Estimates for ideal, clean interfaces

crystal & theory & remark & work of separation [J/m²] \\
\hline
SrIn$_{2}$P$_{2}$(0001) with a ZrRu(111) overlayer & ML-estimated r2SCAN+rVV10 & this method failed a lab check: work of separation & 3.32 \\
WSi$_{2}$(001) with a Ta$_{2}$N(0001) overlayer & ML-estimated r2SCAN+rVV10 & - & 4.91 \\